compound, space group, case, functional, remark, charge-state +1 formation energy (EF at the VB maximum) [eV]
Cs2OsO3, "P6_3/mmc, hexagonal", "Ta-on-Os substitution (TaOs), in the growth limit that most favours this defect", ML-r2SCAN+rVV10 with HSE06 band edges, further charges may be stable, 0.94
Zn2GeSiP4, "P2/c, monoclinic", "Ge vacancy defect (VGe), in the growth limit that most favours this defect", ML-r2SCAN with HSE06 band edges, further charges may be stable, 1.83
In2GeS4, Pnma, "interstitial H, in the growth that favours it most", ML-r2SCAN with HSE06 band edges, further charges may be stable, 0.46
NaLaCoWO6, "P2_1, monoclinic", "Ta-on-W substitution (TaW), in the growth limit that most favours this defect", ML-r2SCAN with HSE06 band edges, further charges may be stable, 0.83